Learned estimates of DFT results for real and hypothetical materials (not first-principles results)

[ML-r2SCAN] RuPdIr4 (Cmmm): DOS at EF = 0.95 per eV per atom